ML estimates (not simulated directly).

When a film of monoclinic Ca<sub>3</sub>V<sub>2</sub>O<sub>8</sub>(100) on tetragonal InPS<sub>4</sub>(100) is calculated with ML-r²SCAN+rVV10, the shortest distance across is 2.06 Å. When a film of monoclinic Pd<sub>5</sub>B<sub>2</sub>(100) on tetragonal HfO<sub>2</sub>(101) is calculated with ML-r²SCAN+rVV10, the shortest distance across is 1.87 Å. We ran ML-r²SCAN+rVV10 on a film of orthorhombic RuSb<sub>2</sub>(101) on hexagonal Ba<sub>4</sub>Ta<sub>2</sub>O<sub>9</sub>(0001) and found that its shortest distance across is 2.42 Å. When Pm-3m ZrRh3(100) on I4mm Pb2ZrTiO6(110) [perovskite (100)] is calculated with ML-r²SCAN+rVV10, the shortest distance across is 2.14 Å. When a film of tetragonal CuInSe<sub>2</sub>(103) on ilmenite-type CaSnO<sub>3</sub>(01-12) is calculated with ML-r²SCAN+rVV10, the shortest distance across is 2.07 Å. We ran ML-r²SCAN+rVV10 on Fm-3m Na2O(111) on Fd-3m Si(110), fit 2 and found that its shortest distance across is 3.06 Å. When a film of tetragonal Sn(100) on monoclinic MoO<sub>2</sub>(10-1), coincidence cell 4 is calculated with ML-r²SCAN+rVV10, the shortest distance across is 2.18 Å. We ran ML-r²SCAN+rVV10 on a film of tetragonal TiAl(101) on fcc Ni(111) and found that its shortest distance across is 2.34 Å. We ran ML-r²SCAN+rVV10 on C2/m As2Te3(001) on P63mc CdSe(0001)A and found that its shortest distance across is 2.76 Å. When a film of rhombohedral RbNdO<sub>2</sub>(10-14) on rock-salt MgO(100) is calculated with ML-r²SCAN+rVV10, the shortest distance across is 2.16 Å. When a film of body-centered tetragonal In(110) on hexagonal MoSe<sub>2</sub>(0001) is calculated with ML-r²SCAN+rVV10, the shortest distance across is 3.27 Å. When a film of cubic ScSe(100) on tetragonal CdSnAs<sub>2</sub>(110) is calculated with ML-r²SCAN+rVV10, the shortest distance across is 2.69 Å. When a film of perovskite GdGaO<sub>3</sub>(100) on monoclinic Te<sub>2</sub>O<sub>5</sub>(001) is calculated with ML-r²SCAN+rVV10, the shortest distance across is 1.99 Å. When Fm-3m Rh(100) on Fm-3m AgCl(100) is calculated with ML-r²SCAN+rVV10, the shortest distance across is 2.54 Å. We ran ML-r²SCAN+rVV10 on a film of rhombohedral GeTe(11-20) on cubic Na<sub>2</sub>S(110) and found that its shortest distance across is 2.42 Å. When a film of cubic ZnSe(110) on rhombohedral NaRhO<sub>2</sub>(10-14), coincidence cell 3 is calculated with ML-r²SCAN+rVV10, the shortest distance across is 1.97 Å.